* ordered Rb0.5Na0.5Nd2RuO6 in P2_1/c: ML-r2SCAN and HSE06 low-frequency dielectric constant 18.1
* cubic AuZn(110)/cubic TaC(100): ML-r2SCAN+rVV10 (remark: this method failed a lab check) work of separation 1.77 J m⁻²
* β-Al1.5In0.25Ga0.25O3/β-Al0.25In0.25Ga1.5O3 on β-Al0.75In0.5Ga0.75O3(010): an ML model of a dielectric-dependent hybrid+SOC (remark: this method failed a lab check) CBM of the second layer relative to the first layer -0.92 eV
* AgFe3(TiO3)4 in R32: ML-r2SCAN+U predicted band gap 0.33 eV
* Be6GeIr2O12 in I-4m2, (100) surface: ML-r2SCAN+rVV10 surface energy γ 1.87 J m⁻²
* BaNbReO7 in R-3: ML-DFT-r2SCAN mh 5.6 mₑ
* Cu14MnGe (010) surface in Amm2: ML-DFT-r2SCAN E_vac − EF 4.59 eV
* Al-doped Pt at 600 K: ML-DFT-r2SCAN Gibbs energy of GB segregation -0.01 eV